Calculated results with some random noise added

Task: estimate the approximate HSE06 result for a S_O-Hᵢ pair in m-HfO₂ (remark: a level of S_O–H_i may be missing).
Answer: binding energy (positive if they attract) (S_O(0) + H_i(-1) → S_O–H_i(-1)) 0.33 eV

Task: estimate the approximate r²SCAN result for potassium interstitial migration in 4H-SiC (+1 charge state) (remark: r2SCAN's barrier changed by -0.42 eV from the smaller supercell to the larger, so it may not be converged in the cell's size; At the highest saddle the closed shell isn't the lowest electronic state).
Answer: migration barrier (within the (0 0 1) plane) 1.89 eV

Task: estimate the approximate HSE06 result for Ru migration by the interstitial mechanism in Si (Fd-3m) (diamond-cubic, charge 0, unpaired electrons: 2) (remark: By the program's test, r2SCAN's top is a crossing of two electronic states, and not a smooth saddle).
Answer: migration barrier (in all three dimensions) 1.4 eV

Q: What does approximate HSE06 give for a Ca_Al-V_Al pair in α-Al₂O₃ (R3̄c, rhombohedral) (remark: Ca_Al–v_Al(-1) can rearrange into a lower defect; Ca_Al–v_Al can rearrange into a lower defect)?
A: The transition level below conduction band (-1/-2) is 6.91 eV.

Task: estimate the approximate HSE06 result for a Cd_Ga-Cd_Ga pair in hexagonal GaN.
Answer: transition level above valence band (+1/0) -0.08 eV